1. β-Ga₂O₃–β-In₀.₅Al₁.₅O₃ heterointerface (substrate: β-Al₀.₅Ga₁.₅O₃(2̄01)): an ML model of a dielectric-dependent hybrid with spin–orbit coupling (remark: this method failed a lab check) valence band lineup (first layer measured from the second layer) 0.01 eV
2. LaScO₃–SrGeO₃ heterointerface (substrate: SrSnO₃(001)): an ML model of a dielectric-dependent hybrid with spin–orbit coupling (remark: this method failed a lab check) valence band lineup (first layer measured from the second layer) -0.18 eV
3. Ag₀.₅K₀.₅NbO₃–KNbO₃ heterointerface (substrate: LaAl₀.₅Y₀.₅O₃(001)): an ML model of a dielectric-dependent hybrid with spin–orbit coupling (remark: this method failed a lab check) valence band lineup (first layer measured from the second layer) 0.27 eV
4. SrGeO₃–Pb₀.₅Sr₀.₅HfO₃ heterointerface (substrate: NaNbO₃(001)): an ML model of a dielectric-dependent hybrid with spin–orbit coupling (remark: this method failed a lab check) valence band lineup (first layer measured from the second layer) -0.90 eV
5. PbHfO₃–K₀.₅Ag₀.₅Ta₀.₂₅Nb₀.₇₅O₃ heterointerface (substrate: PbHf₀.₂₅Sn₀.₇₅O₃(001)): an ML model of a dielectric-dependent hybrid with spin–orbit coupling (remark: this method failed a lab check) valence band lineup (first layer measured from the second layer) 0.41 eV
6. SrTi₀.₅Hf₀.₅O₃–LaYO₃ heterointerface (substrate: Sr₀.₅Pb₀.₅TiO₃(001)): an ML model of a dielectric-dependent hybrid with spin–orbit coupling (remark: this method failed a lab check) valence band lineup (first layer measured from the second layer) -0.18 eV
7. β-In₀.₅Al₁.₅O₃–β-In₀.₂₅Al₀.₇₅GaO₃ heterointerface (substrate: β-Ga₂O₃(001)): an ML model of a dielectric-dependent hybrid with spin–orbit coupling (remark: this method failed a lab check) valence band lineup (first layer measured from the second layer) -0.24 eV
8. LaIn₀.₅Sc₀.₅O₃–LaScO₃ heterointerface (substrate: KNbO₃(001)): an ML model of a dielectric-dependent hybrid with spin–orbit coupling (remark: this method failed a lab check) valence band lineup (first layer measured from the second layer) -0.03 eV
9. β-AlGaO₃–β-Ga₀.₅Al₁.₅O₃ heterointerface (substrate: β-Al₁.₂₅Ga₀.₇₅O₃(010)): an ML model of a dielectric-dependent hybrid with spin–orbit coupling (remark: this method failed a lab check) valence band lineup (first layer measured from the second layer) 0.14 eV
10. β-Al₀.₂₅In₀.₅Ga₁.₂₅O₃–β-Ga₁.₂₅Al₀.₇₅O₃ heterointerface (substrate: β-Al₀.₅In₀.₂₅Ga₁.₂₅O₃(001)): an ML model of a dielectric-dependent hybrid with spin–orbit coupling (remark: this method failed a lab check) valence band lineup (first layer measured from the second layer) 0.21 eV
11. β-Ga₂O₃–β-Al₀.₇₅In₀.₅Ga₀.₇₅O₃ heterointerface (substrate: β-AlGaO₃(2̄01)): an ML model of a dielectric-dependent hybrid with spin–orbit coupling (remark: this method failed a lab check) valence band lineup (first layer measured from the second layer) -0.36 eV
12. BiScO₃–K₀.₅Ag₀.₅Nb₀.₇₅Sb₀.₂₅O₃ heterointerface (substrate: AgNbO₃(001)): an ML model of a dielectric-dependent hybrid with spin–orbit coupling (remark: this method failed a lab check) valence band lineup (first layer measured from the second layer) 0.74 eV
13. PbZr0.5Hf0.5O3/LaLuO3 on Ba0.5Sr0.5ZrO3(001): an ML model of a dielectric-dependent hybrid with spin–orbit coupling (remark: this method failed a lab check) valence band lineup (first layer measured from the second layer) 0.33 eV
14. KTaO₃–PbHfO₃ heterointerface (substrate: PbSnO₃(001)): an ML model of a dielectric-dependent hybrid with spin–orbit coupling (remark: this method failed a lab check) valence band lineup (first layer measured from the second layer) -0.77 eV
15. β-In₂O₃–β-AlGaO₃ heterointerface (substrate: β-Al₀.₅In₀.₅GaO₃(001)): an ML model of a dielectric-dependent hybrid with spin–orbit coupling (remark: this method failed a lab check) valence band lineup (first layer measured from the second layer) 0.41 eV
16. Sr₀.₅Ba₀.₅HfO₃–Ag₀.₅K₀.₅TaO₃ heterointerface (substrate: LaScO₃(001)): an ML model of a dielectric-dependent hybrid with spin–orbit coupling (remark: this method failed a lab check) valence band lineup (first layer measured from the second layer) -0.57 eV
17. SrTi₀.₅Hf₀.₅O₃–Ba₀.₅Ca₀.₅Sn₀.₇₅Ti₀.₂₅O₃ heterointerface (substrate: NaSbO₃(001)): an ML model of a dielectric-dependent hybrid with spin–orbit coupling (remark: this method failed a lab check) valence band lineup (first layer measured from the second layer) 0.39 eV
18. PbSnO₃–LaLu₀.₂₅Sc₀.₇₅O₃ heterointerface (substrate: BaTiO₃(001)): an ML model of a dielectric-dependent hybrid with spin–orbit coupling (remark: this method failed a lab check) valence band lineup (first layer measured from the second layer) 0.23 eV
19. BaTi₀.₂₅Hf₀.₇₅O₃–Pb₀.₅Ba₀.₅SnO₃ heterointerface (substrate: YInO₃(001)): an ML model of a dielectric-dependent hybrid with spin–orbit coupling (remark: this method failed a lab check) valence band lineup (first layer measured from the second layer) -0.26 eV
20. Ba0.5Pb0.5TiO3/NaTaO3 on SrTiO3(001): an ML model of a dielectric-dependent hybrid with spin–orbit coupling (remark: this method failed a lab check) valence band lineup (first layer measured from the second layer) 1.36 eV
21. AgNb₀.₂₅Ta₀.₇₅O₃–Sr₀.₅Ca₀.₅Hf₀.₂₅Sn₀.₇₅O₃ heterointerface (substrate: K₀.₅Na₀.₅Nb₀.₅Sb₀.₅O₃(001)): an ML model of a dielectric-dependent hybrid with spin–orbit coupling (remark: this method failed a lab check) valence band lineup (first layer measured from the second layer) 1.35 eV
22. β-Ga2O3/β-AlGaO3 on β-Al1.25In0.5Ga0.25O3(010): an ML model of a dielectric-dependent hybrid with spin–orbit coupling (remark: this method failed a lab check) valence band lineup (first layer measured from the second layer) 0.01 eV
23. Ba₀.₅Sr₀.₅Hf₀.₅Sn₀.₅O₃–YInO₃ heterointerface (substrate: YInO₃(001)): an ML model of a dielectric-dependent hybrid with spin–orbit coupling (remark: this method failed a lab check) valence band lineup (first layer measured from the second layer) -0.78 eV
24. SrTiO₃–K₀.₅Ag₀.₅Ta₀.₅Nb₀.₅O₃ heterointerface (substrate: BiSc₀.₇₅In₀.₂₅O₃(001)): an ML model of a dielectric-dependent hybrid with spin–orbit coupling (remark: this method failed a lab check) valence band lineup (first layer measured from the second layer) 0.05 eV
25. β-Ga₀.₇₅Al₁.₂₅O₃–β-Ga₁.₂₅Al₀.₇₅O₃ heterointerface (substrate: β-Al₁.₅Ga₀.₅O₃(001)): an ML model of a dielectric-dependent hybrid with spin–orbit coupling (remark: this method failed a lab check) valence band lineup (first layer measured from the second layer) -0.14 eV
26. SrGe₀.₇₅Zr₀.₂₅O₃–PbTi₀.₇₅Hf₀.₂₅O₃ heterointerface (substrate: La₀.₅Y₀.₅ScO₃(001)): an ML model of a dielectric-dependent hybrid with spin–orbit coupling (remark: this method failed a lab check) valence band lineup (first layer measured from the second layer) -0.98 eV
27. BaGe₀.₅Ti₀.₅O₃–CaHf₀.₂₅Zr₀.₇₅O₃ heterointerface (substrate: SrZr₀.₂₅Ti₀.₇₅O₃(001)): an ML model of a dielectric-dependent hybrid with spin–orbit coupling (remark: this method failed a lab check) valence band lineup (first layer measured from the second layer) 0.48 eV
28. β-AlGa₀.₇₅In₀.₂₅O₃–β-AlGa₀.₅In₀.₅O₃ heterointerface (substrate: β-Al₀.₅Ga₁.₅O₃(2̄01)): an ML model of a dielectric-dependent hybrid with spin–orbit coupling (remark: this method failed a lab check) valence band lineup (first layer measured from the second layer) -0.31 eV
29. NaSb₀.₅Ta₀.₅O₃–KTaO₃ heterointerface (substrate: CaZrO₃(001)): an ML model of a dielectric-dependent hybrid with spin–orbit coupling (remark: this method failed a lab check) valence band lineup (first layer measured from the second layer) -0.33 eV
30. BiGa₀.₂₅Al₀.₇₅O₃–LaGaO₃ heterointerface (substrate: GdScO₃(001)): an ML model of a dielectric-dependent hybrid with spin–orbit coupling (remark: this method failed a lab check) valence band lineup (first layer measured from the second layer) 0.78 eV
31. β-Ga₁.₇₅In₀.₂₅O₃–β-In₀.₅Al₁.₅O₃ heterointerface (substrate: β-In₀.₂₅Ga₁.₇₅O₃(2̄01)): an ML model of a dielectric-dependent hybrid with spin–orbit coupling (remark: this method failed a lab check) valence band lineup (first layer measured from the second layer) 0.22 eV
32. β-Al₀.₂₅In₀.₅Ga₁.₂₅O₃–β-AlGaO₃ heterointerface (substrate: β-Ga₂O₃(2̄01)): an ML model of a dielectric-dependent hybrid with spin–orbit coupling (remark: this method failed a lab check) valence band lineup (first layer measured from the second layer) 0.55 eV